| Crystal | Space group | Case | Functional | Remark | Transition level above valence band (+1/0) [eV] |
|---|---|---|---|---|---|
| CaAs₂O₆ | P3̄1m | substitutional tungsten impurity at the oxygen site | ML-r2SCAN with HSE06 band edges | further charges may be stable | 3.76 |
| zinc tin trioxide | R3̄ | interstitial hydrogen atom | ML-DD-RSH-CAM | further charges may be stable | 4.66 |
| Cu₂MgSnTe₄ | I4̄2m | interstitial hydrogen atom | ML-HSE06 | further charges may be stable | 0.65 |
| K₂PbSe₂O₇ | R3m | substitutional thallium impurity at the lead site | ML-r2SCAN with HSE06 band edges | further charges may be stable | 1.37 |